Machine-learning estimates for possibly hypothetical materials (not first-principles results)

Crystal  Symmetry  Theory  Result
rhombohedral Mg₃Zr₄N₇  R3  ML-r2SCAN  reflectivity at 450 nm 26.3 %
Al0.5Ga0.5As0.8125P0.1875/InAs on GaSb(001)  -  ML-HSE06 with spin–orbit coupling  predicted band gap Eg of Al₀.₅Ga₀.₅As₀.₈₁₂₅P₀.₁₈₇₅ 0.65 eV